crystal; symmetry; functional; absorptive part of the interband relative permittivity at 0.75 eV
LiBa₂ScSi₂; Ibam, orthorhombic; ML-DFT-r2SCAN; 7.7
Zr₃Ir₂Zn₃; P6̄2m, hexagonal; ML-DFT-r2SCAN; 66
Ba2Ga6Ge3; P-62m; ML-DFT-r2SCAN; 41.6
Y₆InGa₉Au₈; Immm, orthorhombic; ML-DFT-r2SCAN; 44.8
Zn3BPd12; P4/mmm; ML-DFT-r2SCAN; 49.2
Au₂ZnMg₂; Pmmn, orthorhombic; ML-DFT-r2SCAN; 49.2
Rh₅ZnGa₄; P4/mmm, tetragonal; ML-DFT-r2SCAN; 22.2
Gd2LiCuSi4; Amm2; ML-DFT-r2SCAN; 41.6